{"compound": "Ca2HfO4", "space_group": "Pbam, no. 55", "system": "vanadium atom occupying a hafnium lattice site", "method": "ML-DD-RSH-CAM", "remark": "further charges may be stable", "E_c − ε(0/−) [eV]": 2.5}
{"compound": "Cs2HfF6 (caesium hexafluorohafnate)", "space_group": "Fm-3m, no. 225", "method": "ML-r²SCAN", "mean vibrational frequency [cm⁻¹]": 205}
{"compound": "LiCaP", "space_group": "P-6m2, no. 187", "method": "ML-r2SCAN with spin–orbit coupling", "bandgap (r2SCAN, SOC included) [eV]": 1.2}
{"compound": "La2NiPd3Sn4", "space_group": "P4mm, no. 99", "method": "ML-r²SCAN", "V/N [A^3/atom]": 22}
{"compound": "Sc2NiSb", "space_group": "P21/m, no. 11", "method": "ML-r²SCAN", "minimum unscreened plasma energy over polarizations [eV]": 1.7}
{"compound": "Y3Pd2Sn4", "space_group": "C2/m, no. 12", "method": "ML-r²SCAN", "bandwidth of hyperbolic dispersion [eV]": 0.00}
{"compound": "YPt2GaSi", "space_group": "P4/nmm, no. 129", "method": "ML-r²SCAN", "ε_2 at 1 eV excluding the intraband (Drude) term": 30}
{"compound": "TiSeS2", "space_group": "P21/m, no. 11", "method": "ML-r2SCAN+rVV10", "phonon zero-point energy E_ZP [meV atom⁻¹]": 42}
{"compound": "Li(NH3)Br", "space_group": "Cmc21, no. 36", "method": "ML-r2SCAN+rVV10 shifted to the HSE06 gap", "static refractive index n(0)": 1.6}
{"compound": "Ge3Pd2O", "space_group": "P4/mbm, no. 127", "method": "ML-r²SCAN", "atomization energy per atom [eV per atom]": 4.2}
{"compound": "Na2Ba4Cr2O11", "space_group": "Amm2, no. 38", "method": "ML-r2SCAN shifted to the HSE06 gap", "direct-transition absorption onset at α = 1 × 10⁴ cm⁻¹ [eV]": 2.9}
{"compound": "Li16Ba6Pd7", "space_group": "Fm-3m, no. 225", "method": "ML-r²SCAN", "Fermi-level DOS including spin-orbit effects [per eV per atom]": 0.36}